Machine-learning estimates, not calculations

ML-predicted r2SCAN run on Al2O3 (space group C2/m), Ta migration by the interstitial mechanism, θ-phase, charge +5 finished: diffusion barrier = 2.34 eV
ML-r2SCAN run on bixbyite Y2O3, Y-site Mn with an adjacent Y vacancy [-4] finished: energy barrier for diffusion (excluding formation) = 2.21 eV
ML-predicted HSE06 run on TiO2 (space group P42/mnm), -6 state of vacancy-assisted Cu on Ti sites (with V_Ti), rutile finished: migration barrier = 1.59 eV
ML-estimated HSE06 run on LiTaO3 (space group R3c), S migration by the interstitial mechanism, rhombohedral, charge -2 finished: kinetic barrier to long-range diffusion = 1.23 eV
ML-r2SCAN run on AlAs (space group F-43m), Pd in interstitial configuration carrying total charge 0, zinc-blende finished: migration energy = 0.42 eV
ML-predicted r2SCAN run on zinc-blende GaP, +3 state of interstitially diffusing W finished: migration barrier = 1.8 eV